ML estimates (not calculations)

When the InCu2LaO4(01-12) surface in P-3m1 is calculated with ML-r2SCAN, the surface energy is 0.6 J/m2. We ran ML-r²SCAN+rVV10 on the (001) surface of SrPt2As2 in P21/c and found that its surface energy is 1.0 J/m2. We ran ML-r²SCAN+rVV10 on the zincblende MgTe(111) surface and found that its surface energy is 0.6 J/m2. When the C9H6BrClO(10-1) surface in P21/c is calculated with ML-r2SCAN, the surface energy is 0.1 J/m2. We ran ML-PBEsol on the (100) surface of CoTc in P213 and found that its surface energy is 3.1 J/m2. We ran ML-r²SCAN+rVV10 on the Ge2SiAs3(102) surface in Pmmn and found that its surface energy is 0.5 J/m2. When the Bi2Cs3P3O12(010) surface in Cc is calculated with ML-r2SCAN, the surface energy is 0.4 J/m2. When the SnAgP2Se6(11-1) surface in C2 is calculated with ML-r²SCAN+rVV10, the surface energy is 0.3 J/m2. We ran ML-r²SCAN+U on the HgAl2MgO6(010) surface in Pna21 and found that its surface energy is 1.1 J/m2. We ran ML-r²SCAN+rVV10 on the SiTe2Se2(10-14) surface in R-3m and found that its surface energy is 0.2 J/m2. When the In2AgY2(010) surface in P21/m is calculated with ML-r2SCAN, the surface energy is 1.1 J/m2. We ran ML-r²SCAN+rVV10 on the Bi3GaAg3Sc(0001) surface in P63/mmc and found that its surface energy is 0.6 J/m2. When the SnU3Ba9S23(105) surface in I4/mmm is calculated with ML-r²SCAN+rVV10, the surface energy is 0.6 J/m2. We ran ML-r2SCAN on the Ni2MgYGe2(11-20) surface in P-3m1 and found that its surface energy is 1.4 J/m2. When the Tc4ThGe2(101) surface in Pnnm is calculated with ML-r2SCAN, the surface energy is 1.8 J/m2. We ran ML-r2SCAN on the Zn3Ru4Fe(103) surface in P4/mmm and found that its surface energy is 2.2 J/m2. We ran ML-r2SCAN on the Sc2Mn2S5(010) surface in Imm2 and found that its surface energy is 0.5 J/m2. We ran ML-r2SCAN on the BiNa3P2S6(1-10) surface in P-1 and found that its surface energy is 0.2 J/m2. When the InZn(211) surface in Pm-3m is calculated with ML-LDA, the surface energy is 0.6 J/m2. When the MnTiSi2(103) surface in Immm is calculated with ML-r2SCAN, the surface energy is 1.9 J/m2. We ran ML-r2SCAN on the Rh4MnMg3(011) surface in Pmmm and found that its surface energy is 1.9 J/m2. We ran ML-r²SCAN+rVV10 on the (10-10) surface of Na2F2 in P63/mmc and found that its surface energy is 0.5 J/m2. We ran ML-r²SCAN+rVV10 on the Y2GeO5(110) surface in C2/c and found that its surface energy is 1.3 J/m2. We ran ML-r²SCAN+rVV10 on the Sn2Te2Se3S3(211) surface in Im-3m and found that its surface energy is 0.2 J/m2.